Values estimated by a neural network for real and hypothetical materials (not first-principles results)

ML-r²SCAN+rVV10 run on amorphous Sb17Se45Te38 (remark: a learned potential made the glass) finished: ΔE_form = 0.00 eV atom⁻¹
ML-r2SCAN run on amorphous W69Ta20Cu11 (remark: a learned potential made the glass) finished: ΔE_form = 0.36 eV atom⁻¹
ML-r²SCAN+rVV10 run on amorphous Si19C67N14 (2.129 g/cc) (remark: a learned potential made the glass) finished: ΔE_form = 0.28 eV atom⁻¹
ML-r2SCAN run on amorphous Zr64B25Fe11 (remark: a learned potential made the glass) finished: ΔE_form = -0.14 eV atom⁻¹
ML-r2SCAN run on amorphous Co38B30Cr32 (remark: a learned potential made the glass) finished: ΔE_form = 0.06 eV atom⁻¹
ML-r²SCAN+rVV10 run on amorphous Ni72C28 (2.523 g/cc) (remark: a learned potential made the glass) finished: ΔE_form = 0.34 eV atom⁻¹
ML-r²SCAN+rVV10 run on amorphous 83SiO2-10.5Ta2O5-6.4B2O3 (mol%) (remark: a learned potential made the glass) finished: ΔE_form = -2.93 eV atom⁻¹
ML-r²SCAN+rVV10 run on amorphous 85TeO2-12HfO2-3WO3 (mol%) (remark: a learned potential made the glass) finished: ΔE_form = -1.44 eV atom⁻¹
ML-r2SCAN run on amorphous Fe78B9P13 (remark: a learned potential made the glass) finished: ΔE_form = -0.05 eV atom⁻¹
ML-r²SCAN+rVV10 run on amorphous 77.3TeO2-22.7Nb2O5 (mol%) (remark: a learned potential made the glass) finished: ΔE_form = -1.79 eV atom⁻¹
ML-r²SCAN+rVV10 run on amorphous Ti40C60 (2.539 g/cc) (remark: a learned potential made the glass) finished: ΔE_form = -0.20 eV atom⁻¹
ML-r²SCAN+rVV10 run on amorphous Ge24As9Se67 (remark: a learned potential made the glass) finished: ΔE_form = -0.15 eV atom⁻¹
ML-r2SCAN run on amorphous Fe67Te20B13 (remark: a learned potential made the glass) finished: ΔE_form = 0.10 eV atom⁻¹
ML-r²SCAN+rVV10 run on amorphous 74SnO2-20SiO2-6GeO2 (mol%) (remark: a learned potential made the glass) finished: ΔE_form = -1.93 eV atom⁻¹
ML-r²SCAN+rVV10 run on amorphous Sb14Ge28Se30Te28 (remark: a learned potential made the glass) finished: ΔE_form = -0.06 eV atom⁻¹
ML-r²SCAN+rVV10 run on amorphous Al0.6B0.4O1.348N0.101 (remark: a learned potential made the glass) finished: ΔE_form = -2.79 eV atom⁻¹